film of WSe2(0001) on Ca2SnO4(111); ML-r²SCAN+rVV10 with HSE06 band edges; valence band offset E_v(WSe2) − E_v(Ca2SnO4): 1.28 eV
Ba0.5Sr0.5Sn0.25Ge0.75O3–LaScO3 heterointerface, pseudomorphic on AgNbO3(001); an ML model of a dielectric-dependent hybrid+SOC (remark: this method failed a lab check); valence band offset E_v(Ba0.5Sr0.5Sn0.25Ge0.75O3) − E_v(LaScO3): -0.17 eV